Approximate values from a learned model (not simulated directly):

Q: What does ML-HSE06 + SOC give for In0.3125Ga0.6875As0.8125Sb0.1875/MgS0.375Se0.3125Te0.3125 on GaAs(110) (remark: this method failed a lab check)?
A: The VBO (first layer − the second layer) is 1.40 eV.

Task: estimate the ML-r2SCAN meta-GGA result for amorphous SnAlInO<sub>x</sub> (Sn:Al:In = 49:42:9) (remark: a learned potential made the glass).
Answer: static relative permittivity ε<sub>r</sub> 12.5

Q: What does ML-r2SCAN meta-GGA give for perovskite GdTiO<sub>3</sub>?
A: The electron-phonon resistivity at 300 K is 56 uOhm cm.

Q: What does ML-HSE06 hybrid DFT give for AuScW<sub>2</sub>O<sub>8</sub> (space group P2/c)?
A: The ion-clamped dielectric constant is 4.80.

Q: What does an ML model of a dielectric-dependent hybrid + SOC give for the β-(Al<sub>x</sub>Ga<sub>1−x</sub>)<sub>2</sub>O<sub>3</sub> (x = 0.25)/β-(Al<sub>x</sub>In<sub>1−x</sub>)<sub>2</sub>O<sub>3</sub> (x = 0.75) heterojunction, coherently strained to (010)-oriented β-Al<sub>0.75</sub>In<sub>0.5</sub>Ga<sub>0.75</sub>O<sub>3</sub> (remark: this method failed a lab check)?
A: The CBO (second layer − the first layer) is 0.39 eV.

Q: What does ML-r2SCAN meta-GGA give for a LaIrB<sub>2</sub>(100) slab (space group Pmma)?
A: The DFT-r2SCAN CO adsorption energy is -2.27 eV.

Q: What does ML-r²SCAN+rVV10 give for a Sn<sub>3</sub>Ta<sub>2</sub>O<sub>6</sub>(11-22) slab (space group P6<sub>3</sub>/mcm)?
A: The surface energy σ is 0.85 J/m^2.

Task: estimate the ML-r²SCAN+rVV10 with HSE06 band edges result for Pnma Sr3GeO(100) on Ia-3 Ho2O3(110) (remark: 4f levels left out).
Answer: VBO (film − the substrate) 4.33 eV

Q: What does ML-r²SCAN+rVV10 with HSE06 band edges give for Pb(001) on NaF(110) (rock salt structure)?
A: The E<sub>c</sub> − E<sub>F</sub> at the interface is 3.68 eV.

Task: estimate the ML-r2SCAN meta-GGA result for an Y<sub>2</sub>InN(01-12) slab (space group R-3m).
Answer: surface energy σ 0.99 J/m^2

Task: estimate the ML-r²SCAN and r²SCAN+rVV10 result for ordered CdAs<sub>0.25</sub>P<sub>0.75</sub> (space group P2<sub>1</sub>).
Answer: static dielectric constant ε<sub>0</sub> 22.4

Q: What does ML-HSE06 hybrid DFT give for CsAsS<sub>2</sub> (space group R-3)?
A: The predicted E<sub>g</sub> is 2.91 eV.

Task: estimate the ML-r2SCAN meta-GGA result for Fe3Co3Rh2 (space group Cm).
Answer: formation enthalpy -0.09 eV/atom

Task: estimate the ML-r²SCAN+rVV10 result for PbMo2O5(SeO3)2 (space group P-1).
Answer: effective hole mass 2.83 m_e

Task: estimate the ML-r2SCAN meta-GGA result for niobium in nickel at 700 K.
Answer: grain boundary segregation free energy -0.61 eV

Task: estimate the ML-RPBE result for a Sc<sub>4</sub>GaTe(201) slab (space group P4/nmm).
Answer: RPBE-calculated adsorption energy E<sub>ads</sub> for CH<sub>3</sub> -0.13 eV